formula & symmetry & method & universal anisotropy \\
\hline
ScTcC2 & P63/mmc & ML-DFT (r2SCAN) & 0.072 \\
B$_2$BaCaPt$_8$ & P6/mmm & ML-DFT (r2SCAN) & 0.43 \\
CoFe$_2$Sc$_4$ & R$\bar{3}$m & ML-DFT (r2SCAN) & 0.68 \\
F$_7$Li$_3$Mg$_2$ & I4/mmm & ML-DFT (r2SCAN) & 0.51 \\
CaF$_8$MgMnV & P4/nmm & ML-r2SCAN+U & 1.31 \\
Al$_2$CuIn$_4$Mg$_3$ & P4/mmm & ML-DFT (r2SCAN) & 0.43 \\
Cu$_2$O$_7$Ta$_2$ & P$\bar{1}$ & ML-r2SCAN+U & 1.54 \\
Ca$_2$O$_7$V$_2$ & P$\bar{1}$ & ML-DFT (r2SCAN) & 0.99 \\
AgCaTe$_3$Y & P2$_1$/m & ML-r2SCAN+rVV10 & 1.18 \\
Fe$_4$O$_{16}$Si$_3$SnZn$_4$ & Imma & ML-r2SCAN+U & 0.151 \\
CdMnP2O7 & P21/c & ML-r2SCAN+U & 0.38 \\
AgAu$_4$Y$_5$ & P4/mmm & ML-DFT (r2SCAN) & 0.032 \\